# Properties predicted by machine learning

We ran ML-HSE06+SOC on ZnO/Al0.3125Ga0.6875N on ZnO(0001) (remark: this method failed a lab check) and found that its electron barrier from the first layer into the second is 0.7 eV.
We ran ML-HSE06+SOC on InAs/In0.25Al0.75As0.1875Sb0.8125 on GaSb(001) (remark: this method failed a lab check) and found that its electron barrier from the first layer into the second is 1.4 eV.
We ran ML-HSE06+SOC on the SiGe (96.875% Ge)/SiGe (93.75% Ge) heterojunction on Si0.5Ge0.5(001) (remark: this method failed a lab check) and found that its electron barrier from the first layer into the second is 0.0 eV.
When In0.8125Al0.1875As/Hg0.5Zn0.5Se0.6875Te0.3125 on GaSb(001) is calculated with ML-HSE06+SOC (remark: this method failed a lab check), the electron barrier from the first layer into the second is -0.1 eV.
We ran ML-HSE06+SOC on the AlGaAs (81.25% Al)/AlAsP (81.25% P) heterojunction on GaAs(110) (remark: this method failed a lab check) and found that its electron barrier from the first layer into the second is -0.4 eV.
We ran ML-HSE06+SOC on AlAs0.1875Sb0.8125/In0.25Al0.75As0.75Sb0.25 on InSb(001) (remark: this method failed a lab check) and found that its electron barrier from the first layer into the second is -0.4 eV.
When the InAlN (25% In)/InGaN (62.5% In) heterojunction on In0.375Ga0.625N(0001) is calculated with ML-HSE06+SOC (remark: this method failed a lab check), the electron barrier from the first layer into the second is -1.2 eV.
When GaAs/Al0.625Ga0.375As0.8125P0.1875 on GaP(001) is calculated with ML-HSE06+SOC (remark: this method failed a lab check), the electron barrier from the first layer into the second is -0.3 eV.
When the AlGaN (12.5% Al)/In0.3125Al0.4375Ga0.25N heterojunction on GaN(0001) is calculated with ML-HSE06+SOC (remark: this method failed a lab check), the electron barrier from the first layer into the second is -0.6 eV.
When Si0.90625Sn0.09375/Ge0.96875Sn0.03125 on Ge(001) is calculated with ML-HSE06+SOC (remark: this method failed a lab check), the electron barrier from the first layer into the second is 0.5 eV.
We ran ML-HSE06+SOC on the AlGaP (18.75% Al)/InAlP (87.5% In) heterojunction on GaAs(001) (remark: this method failed a lab check) and found that its electron barrier from the first layer into the second is 0.0 eV.
We ran ML-HSE06+SOC on the MgTe/InSb heterojunction on Cd0.1875Mg0.8125Te(001) (remark: this method failed a lab check) and found that its electron barrier from the first layer into the second is -1.3 eV.
We ran ML-HSE06+SOC on the InAsP (81.25% P)/AlGaAs (75% Al) heterojunction on In0.5625Al0.4375P(001) (remark: this method failed a lab check) and found that its electron barrier from the first layer into the second is 0.5 eV.
When In0.25Al0.375Ga0.375As/Al0.6875Ga0.3125As0.6875P0.3125 on Ge(001) is calculated with ML-HSE06+SOC (remark: this method failed a lab check), the electron barrier from the first layer into the second is 0.0 eV.
We ran ML-HSE06+SOC on the MgSSe (62.5% Se)/InAlP (56.25% In) heterojunction on InP(001) (remark: this method failed a lab check) and found that its electron barrier from the first layer into the second is -0.4 eV.
When the Al0.375Ga0.625P0.4375Sb0.5625/HgMgS (25% Hg) heterojunction on GaAs(110) is calculated with ML-HSE06+SOC (remark: this method failed a lab check), the electron barrier from the first layer into the second is -0.3 eV.
When the MgS0.25Se0.625Te0.125/In0.1875Al0.6875Ga0.125As heterojunction on InP(001) is calculated with ML-HSE06+SOC (remark: this method failed a lab check), the electron barrier from the first layer into the second is -0.1 eV.
When the Al0.0625Ga0.9375As0.3125P0.6875/InAlAs (31.25% In) heterojunction on GaAs(001) is calculated with ML-HSE06+SOC (remark: this method failed a lab check), the electron barrier from the first layer into the second is 0.0 eV.
We ran ML-HSE06+SOC on In0.5Ga0.5As0.8125P0.1875/In0.6875Al0.0625Ga0.25As0.75Sb0.25 on In0.25Al0.75As0.25Sb0.75(001) (remark: this method failed a lab check) and found that its electron barrier from the first layer into the second is 0.0 eV.
When the AlAsSb (87.5% Sb)/InGaAs (93.75% In) heterojunction on GaSb(001) is calculated with ML-HSE06+SOC (remark: this method failed a lab check), the electron barrier from the first layer into the second is -1.4 eV.
We ran ML-HSE06+SOC on the InAsP (68.75% P)/InGaAs (37.5% In) heterojunction on GaAs(001) (remark: this method failed a lab check) and found that its electron barrier from the first layer into the second is 0.0 eV.
When InAs/CdSe0.9375Te0.0625 on Zn0.8125Mg0.1875Te(001) is calculated with ML-HSE06+SOC (remark: this method failed a lab check), the electron barrier from the first layer into the second is 0.3 eV.
We ran ML-HSE06+SOC on the Al0.75Ga0.25As0.9375P0.0625/In0.625Al0.125Ga0.25P heterojunction on AlAs0.25P0.75(001) (remark: this method failed a lab check) and found that its electron barrier from the first layer into the second is 0.1 eV.
When the AlGaAs (56.25% Al)/Zn0.8125Mg0.1875S0.1875Se0.8125 heterojunction on GaAs(001) is calculated with ML-HSE06+SOC (remark: this method failed a lab check), the electron barrier from the first layer into the second is -0.3 eV.
We ran ML-HSE06+SOC on InAs0.375P0.625/In0.3125Al0.625Ga0.0625As0.375Sb0.625 on In0.5Al0.5As(001) (remark: this method failed a lab check) and found that its electron barrier from the first layer into the second is 0.9 eV.
When the Al0.5625Ga0.4375As0.4375Sb0.5625/InAlAs (68.75% In) heterojunction on InP(110) is calculated with ML-HSE06+SOC (remark: this method failed a lab check), the electron barrier from the first layer into the second is -0.7 eV.
We ran ML-HSE06+SOC on the AlGaSb (12.5% Al)/AlSb heterojunction on Al0.0625Ga0.9375Sb(001) (remark: this method failed a lab check) and found that its electron barrier from the first layer into the second is 0.4 eV.
When the In0.25Al0.75P0.875Sb0.125/SiGe (56.25% Ge) heterojunction on Si0.75Ge0.25(001) is calculated with ML-HSE06+SOC (remark: this method failed a lab check), the electron barrier from the first layer into the second is 0.1 eV.
When the MgTe/Al0.8125Ga0.1875As0.25Sb0.75 heterojunction on InP(001) is calculated with ML-HSE06+SOC (remark: this method failed a lab check), the electron barrier from the first layer into the second is -0.2 eV.
We ran ML-HSE06+SOC on AlAs0.75Sb0.25/In0.625Al0.3125Ga0.0625P on InP(110) (remark: this method failed a lab check) and found that its electron barrier from the first layer into the second is -0.3 eV.
We ran ML-HSE06+SOC on the AlGaP (31.25% Al)/GaSb heterojunction on In0.34Al0.66As(110) (remark: this method failed a lab check) and found that its electron barrier from the first layer into the second is 0.2 eV.
We ran ML-HSE06+SOC on the InAlAs (43.75% In)/In0.125Ga0.875As0.125Sb0.875 heterojunction on InP(110) (remark: this method failed a lab check) and found that its electron barrier from the first layer into the second is 0.1 eV.